1. CuNi9Ga2 (#123): ML-r²SCAN reflectance (650 nm) 67.9 %
2. AgAlTe2 (#122), Cl_Te center, growth conditions giving the lowest defect formation energy: ML-r2SCAN+rVV10 with HSE06 band edges (remark: further charges may be stable) formation energy with Fermi level at valence band top (charge +1) 0.50 eV